Machine-learning estimates, not calculations

Task: estimate the surrogate r2SCAN result for Ge migration by the vacancy mechanism in BeO (space group P63mc) (wurtzite, on Be's site, paired with a vacancy of Be, charge 0).
Answer: migration barrier 2.27 eV

Q: What does estimated hybrid DFT (HSE06) give for the vanadium interstitial adjacent to K replacing Ga in cubic GaAs (remark: shallow levels aren't counted)?
A: The (1+/0) donor level above the valence band is 0.3 eV.

Task: estimate the ML-predicted HSE06 result for the Nb-on-Zr substitution paired with the Nb_Zr substitutional defect at nearest-neighbour distance in monoclinic ZrO2.
Answer: binding energy (positive if they attract) (Fermi level at mid-gap) -0.08 eV

Q: What does ML-estimated HSE06 give for a single F interstitial as a nearest neighbour of a single Si atom replacing N in wurtzite GaN?
A: The binding energy of the complex formed via Si_N(+1) + F_i(+1) → Si_N–F_i(+2) is 2.95 eV.